Values estimated by a neural network for real and hypothetical materials (not simulated directly)

[ML-DFT (r2SCAN)] VMnPd6(110) surface (P4/mmm): work function = 4.52 eV